Formula & Symmetry & Case & Method & Energy cost of swapping two nearby atoms [eV] \\
\hline
La9Sc2Ga3Cu8Ni8 & I-4m2, No. 119 & Sc/La site exchange, charge: 0 & ML-r2SCAN & 0.12 \\